Surrogate-model predictions.

We ran ML-HSE06 + SOC on an In$_{0.3125}$Ga$_{0.6875}$As$_{0.1875}$Sb$_{0.8125}$/InPSb (37.5% Sb) heterostructure on a (001) GaSb substrate (remark: this method failed a lab check) and found that its barrier height for holes going from In$_{0.3125}$Ga$_{0.6875}$As$_{0.1875}$Sb$_{0.8125}$ to InP$_{0.625}$Sb$_{0.375}$ is 0.36 eV.
We ran ML-r2SCAN and r2SCAN+rVV10 on SnSiS3 (P21/c) and found that its optical dielectric constant is 6.51.
We ran ML-r2SCAN with HSE06's shift on amorphous TeSe (atomic ratio Te:Se = 22:78) (remark: a learned potential made the glass; this method failed a lab check) and found that its predicted optical band gap (Tauc) is 1.04 eV.
We ran ML-r2SCAN+rVV10 on cubic Al$_4$SiS$_8$ (F-43m) and found that its direction-averaged phonon thermal conductivity of the isotopically pure crystal at 300 K from the Boltzmann transport equation with r2SCAN is 7.5 W m⁻¹ K⁻¹.
We ran ML-r2SCAN, quasi-harmonic to first order on TaNiB (Pnma) and found that its α$_V$/3 at 300 K (r2SCAN) is 6.3 10⁻⁶/K.
When orthorhombic Ir$_3$NbTa$_2$ (Imma) is calculated with ML-DFT (r2SCAN), the plasma frequency ω$_p$ is 6.00 eV.
When tetragonal Sc$_9$Ge$_5$ (P4$_2$/mcm) is calculated with ML-r2SCAN+rVV10, the predicted bandgap is 0.00 eV.
When monoclinic ZnLiCl$_3$ (C2/m) is calculated with ML-r2SCAN+rVV10, the enthalpy of formation is -1.68 eV atom⁻¹.
We ran ML-HSE06 + SOC on InAs0.9375Sb0.0625/AlAs on InAs(001) (remark: this method failed a lab check) and found that its barrier height for holes going from InAs$_{0.9375}$Sb$_{0.0625}$ to AlAs is 0.28 eV.
We ran ML-DFT (r2SCAN) on monoclinic Cu$_2$B$_2$TeS$_3$ (C2) and found that its direction-averaged phonon thermal conductivity of the isotopically pure crystal at 300 K from the Boltzmann transport equation with r2SCAN is 6.9 W m⁻¹ K⁻¹.
We ran ML-HSE06 + SOC on a GaAsSb (37.5% Sb)/Zn$_{0.25}$Mg$_{0.75}$Se$_{0.75}$Te$_{0.25}$ heterostructure on a (001) InP substrate (remark: this method failed a lab check) and found that its barrier height for holes going from GaAs$_{0.625}$Sb$_{0.375}$ to Zn$_{0.25}$Mg$_{0.75}$Se$_{0.75}$Te$_{0.25}$ is 1.40 eV.
We ran ML-r2SCAN+rVV10 with HSE06 band edges on Fm-3m TiN(100) on P213 FeSi(110) (remark: this method failed a lab check) and found that its n-type Schottky barrier height is 0.77 eV.